Surrogate-model predictions

The Mg_Si substitutional defect as a nearest neighbour of a single S atom replacing C in 4H-SiC (P63mc) was studied in ML-estimated HSE06, where its fixed-charge binding energy for Mg_Si(-2) + S_C(+2) → Mg_Si–S_C(0) equals 2.67 eV.

The 1NN complex of one Be atom in an interstitial position with Mn at an interstitial site in zinc-blende GaAs was studied in ML-estimated HSE06 (remark: shallow levels aren't counted), where its thermodynamic +3/+2 level above the valence band equals 0.25 eV.

Within estimated HSE06, the Ti-on-Hf substitution next to one Mg atom in place of a host Si atom in hafnon (HfSiO4) (remark: shallow levels aren't counted) is found to have a transition level for -1/-2 relative to the VBM of 1.59 eV.

An extra, interstitial Li atom beside Ge replacing a Ga atom in wurtzite GaN was studied in ML-estimated HSE06 (remark: shallow levels aren't counted), where its E(+2/0) − E_VBM equals 3.19 eV.

A single Y atom replacing Hf adjacent to O at an interstitial site in monoclinic HfO2 was studied in estimated HSE06, where its binding energy (positive if they attract) (Fermi level at the host's own trapped hole's level) equals 0.57 eV.

The V_O-Mn_i complex in β-Ga2O3 was studied in surrogate HSE06, where its binding energy, neutral complex from neutral partners equals 0.59 eV.

Within surrogate HSE06, a nearest-neighbor pair of a Ti atom occupying an Al site and In at an Al site in α-Al2O3 (remark: shallow levels aren't counted) is found to have a -1/-3 level below the conduction band minimum of 0.14 eV.

Within ML-predicted r2SCAN, Zn migration by the interstitial mechanism in ZrO2 (P42/nmc) (tetragonal, charge 0) is found to have a migration barrier of 1.25 eV.

Within surrogate HSE06, O on P's site next to Zr on Ga's site in zinc-blende GaP (remark: shallow levels aren't counted) is found to have a ε(0/-1) above the valence band maximum of 2.08 eV.

A vacancy on the O site beside a Ge atom occupying a Be site in wurtzite BeO (P63mc) was studied in ML-predicted HSE06 (remark: shallow levels aren't counted), where its E_C − ε(+4/+2) equals 8.47 eV.

Within estimated HSE06, the C_P-Na_i pair in zinc-blende InP (F-43m) is found to have a binding energy (positive if they attract) (C_P(-1) + Na_i(+1) → C_P–Na_i(0)) of 0.39 eV.

Within estimated HSE06 hybrid DFT, a B vacancy paired with an interstitial vanadium atom in c-BN is found to have an Eb (V(B)^3- + vanadium(i)^+ → (V(B)–vanadium(i))^2-, > 0 is attractive) of 5.79 eV.

A Cr atom at an interstitial site next to a Zn atom at an interstitial site in wurtzite ZnO (P63mc) was studied in surrogate HSE06 (remark: shallow levels aren't counted), where its transition level above valence band (+4/+3) equals 0.71 eV.

A complex of substitutional Fe on the Ti sublattice and interstitial F in rutile (TiO2) was studied in estimated HSE06, where its binding energy (positive if they attract) (Fe_Ti(+1) + F_i(0) → Fe_Ti–F_i(+1)) equals 0.26 eV.

The Fe_Si substitutional defect directly beside the P_Si substitutional defect in β-Si3N4 was studied in ML-HSE06, where its complex binding energy for total charge -5 equals -1.64 eV.

Within ML-predicted HSE06, interstitial chromium paired with a nitrogen interstitial in diamond cubic Si is found to have a binding energy associated with Cr_i(+1) + N_i(0) → Cr_i–N_i(+1) of 1.46 eV.

A vacancy of Ge next to interstitial Co in diamond-cubic Ge (Fd-3m) was studied in estimated HSE06, where its binding energy for v_Ge(-4) + Co_i(+1) → v_Ge–Co_i(-3) equals 1.73 eV.

The 1NN complex of one Li atom in place of a host In atom with Te substituting for O in bixbyite In2O3 was studied in estimated HSE06 (remark: shallow levels aren't counted), where its E_C − ε(+2/0) equals 0.83 eV.

Within estimated HSE06, substitutional K on the Ge site as a nearest neighbour of the Nb_Ge substitutional defect in rutile GeO2 is found to have a binding energy of the +1 complex of 0.62 eV.

An interstitial C atom next to a vacancy on the O sublattice in tetragonal SrTiO3 (I4/mcm) was studied in surrogate HSE06 (remark: shallow levels aren't counted), where its +3/+2 level, VBM-referenced equals 2.53 eV.

Within surrogate r2SCAN, mobile interstitial Nb with charge +2 in litharge-type SnO is found to have a migration barrier of 1.07 eV.

Within surrogate HSE06, the nearest-neighbour pair of the Sr_Hf substitutional defect and an extra C atom between lattice sites in HfZrO4 (Pc) (an ordered alloy) is found to have an energy released by the reaction Sr_Hf(-2) + C_i(0) → Sr_Hf–C_i(-2) of 0.59 eV.

A nearest-neighbor pair of a nitrogen atom at an interstitial site and substitutional lanthanum on the aluminum sublattice in wurtzite AlN (P63mc) was studied in surrogate HSE06, where its binding energy of the -3 complex equals 0.8 eV.

As on Si's site next to interstitial Ni in zinc-blende SiGe (an ordered alloy) was studied in ML-HSE06, where its binding energy with the Fermi level at the conduction band's bottom equals 0.08 eV.

The nearest-neighbour pair of Ta at a site normally held by Mo and the Zr_Mo substitutional defect in molybdenite (MoS2) (P63/mmc) was studied in surrogate HSE06 (remark: shallow levels aren't counted), where its transition level above valence band (-1/-2) equals 0.2 eV.

Sc(Mo) diffusing via V(Mo) in bcc Mo was studied in ML-estimated r2SCAN, where its energy barrier for diffusion (excluding formation) equals 1.53 eV.

Re atom at an interstitial site in the +1 charge state in orthorhombic Si2N2O was studied in estimated HSE06, where its rate-limiting migration barrier equals 0.82 eV.

Within ML-HSE06, the Si_O-Y_Zn complex in InGaZnO4 (P2/m) (an ordered alloy) (remark: shallow levels aren't counted) is found to have a 0/-1 thermodynamic level (from VBM) of 2.28 eV.